Machine-learning estimates for possibly hypothetical materials (not calculations):

Calculations on Ge34Se59Si7 glass with ML-HSE06 (remark: a learned potential made the glass) yield a predicted electronic gap not counting tail states of 2.17 eV.
Calculations on HfSc (P4/nmm) with ML-r2SCAN yield a modulus of rigidity of 42.6 GPa.
With an ML model of a dielectric-dependent hybrid with spin–orbit coupling, we obtain for the Pb0.5Sr0.5TiO3/BiAlO3 heterojunction on a (001) NaSbO3 substrate (remark: this method failed a lab check) an E_v(Sr0.5Pb0.5TiO3) - E_v(BiAlO3) of 0.61 eV.
With ML-HSE06 with spin–orbit coupling, we obtain for the In0.25Al0.5625Ga0.1875As0.3125Sb0.6875/Ga0.9375Al0.0625Sb heterojunction on a (001) AlAs substrate (remark: this method failed a lab check) an E_c(Al0.0625Ga0.9375Sb) - E_c(In0.25Al0.5625Ga0.1875As0.3125Sb0.6875) of 0.03 eV.
Calculations on amorphous SiO2/HfO2 with a mixed-oxide dipole layer (75% La, 25% Ce) with ML-r2SCAN (remark: a learned potential made the glass; this method failed a lab check; the HfO2 is largely crystalline) yield a V_t shift of -0.578 V.
With ML-r2SCAN+rVV10 with HSE06 band edges, we obtain for interstitial O in La3SmZrAl2O11 (Pmn21) (remark: further charges may be stable; 4f levels left out) a transition level ε(0/+1) measured from the VBM of 0.73 eV.
With ML-r2SCAN+rVV10, we obtain for the (102) facet of MgCaTe2 (I-42d) an E_surf of 0.44 J m-2.
Calculations on the (100) facet of NiNaPO4 (Fdd2) with ML-RPBE yield an oxygen adsorption energy calculated with the RPBE functional of 2.65 eV.